Machine-learning estimates, not calculations

Calculations on the S_O-Y_Hf pair in monoclinic HfO2 with ML-HSE06 yield a Fermi-level-dependent binding energy at the conduction band's bottom of 0.11 eV.

With surrogate HSE06, we obtain for Zr(Si) diffusing via V(Si) in the -2 charge state in SiC (space group P63mc) (4H) a migration barrier of 3.69 eV.

Calculations on a Se atom occupying an O site beside In on the Zr site in monoclinic ZrO2 with estimated HSE06 yield a binding energy, neutral complex from neutral partners of 1.62 eV.

Calculations on the 1NN complex of interstitial Cu with the N_i defect in C (space group Fd-3m) with ML-estimated HSE06 yield a binding energy (positive if they attract) (between neutral defects) of 3.62 eV.

Calculations on an extra Na atom between lattice sites as a nearest neighbour of interstitial Cu in alpha-quartz SiO2 (space group P3221) with surrogate HSE06 yield a binding energy (positive if they attract) (Cu_i(-1) + Na_i(+1) → Cu_i–Na_i(0)) of 1.8 eV.

With ML-HSE06, we obtain for a single C atom replacing Ge paired with a single Y atom replacing Ge at nearest-neighbour distance in rutile GeO2 (remark: shallow levels aren't counted) a transition level for +1/0 relative to the VBM of 0.39 eV.